Predictions of a model fitted to DFT

Ge₀.₈₇₅Si₀.₁₂₅/In₀.₂₅Ga₀.₇₅P₀.₅Sb₀.₅, strained to Si₀.₇₅Ge₀.₂₅ (001) | ML-HSE06 + SOC (remark: this method failed a lab check) | electron barrier from the first layer into the second: 0.03 eV
ZnO/Al0.3125Ga0.6875N on GaN(0001) | ML-HSE06 + SOC (remark: this method failed a lab check) | electron barrier from the first layer into the second: 0.73 eV
Mg₀.₄₃₇₅Hg₀.₅₆₂₅S/In₀.₁₂₅Ga₀.₈₇₅As₀.₆₈₇₅Sb₀.₃₁₂₅, strained to InP (001) | ML-HSE06 + SOC (remark: this method failed a lab check) | electron barrier from the first layer into the second: 0.33 eV
Ge₀.₂₅Si₀.₇₅/In₀.₃₁₂₅Al₀.₄₃₇₅Ga₀.₂₅As, strained to Ge (110) | ML-HSE06 + SOC (remark: this method failed a lab check) | electron barrier from the first layer into the second: 0.37 eV
Al0.625Ga0.375As/InP on In0.875Al0.125P(110) | ML-HSE06 + SOC (remark: this method failed a lab check) | electron barrier from the first layer into the second: -0.39 eV
InP₀.₄₃₇₅As₀.₅₆₂₅/Ga₀.₁₈₇₅Al₀.₈₁₂₅Sb, strained to GaSb (001) | ML-HSE06 + SOC (remark: this method failed a lab check) | electron barrier from the first layer into the second: 1.20 eV
Mg0.0625Cd0.0625Zn0.875O/ZnO on Cd0.1875Zn0.8125O(0001) | ML-HSE06 + SOC (remark: this method failed a lab check) | electron barrier from the first layer into the second: 0.05 eV
Al0.1875Ga0.8125As/GaP on GaAs(001) | ML-HSE06 + SOC (remark: this method failed a lab check) | electron barrier from the first layer into the second: -0.11 eV